{"compound": "rubidium strontium tin telluride (Rb2SrSnTe4)", "space_group": "I-42m, #121", "method": "ML-r2SCAN+rVV10", "isotope-pure κph at T = 300 K, averaged over directions (BTE, r2SCAN) [W/(m K)]": 0.64}